Calculated results with some random noise added

α-quartz SiO2 in P3221, B on Si's site next to interstitial K / approximate HSE06 hybrid DFT / pair binding energy (> 0 is attractive) for Fermi level in the middle of the gap 0.86 eV
o-HfO2 in Pca21, #29, Al_Hf–Zr_Hf center / approximate HSE06 hybrid DFT (remark: the host may rearrange around Al_Hf–Zr_Hf(+2); the host may rearrange around Al_Hf(+1)) / pair binding energy (> 0 is attractive) for (Al_Hf-Zr_Hf)^{2+} formed from Al_Hf^{+} + Zr_Hf^{0} + h⁺ -0.16 eV